Values estimated by a neural network (not calculations)

amorphous 61HfO2·33GeO2·6MgO by ML-r2SCAN+rVV10 (remark: a learned potential made the glass) → tensile modulus 118 GPa
amorphous 87.8HfO2·5.8La2O3·6.3TiO2 by ML-r2SCAN with HSE06's shift (remark: a learned potential made the glass; this method failed a lab check) → estimated Tauc gap 4.6 eV